Estimates from a network trained on simulations for possibly hypothetical materials.

ML-r²SCAN predicts that MnGa2Se2Te2 in C2 has a max. atomic-sphere spin moment ms of 4.31 μB.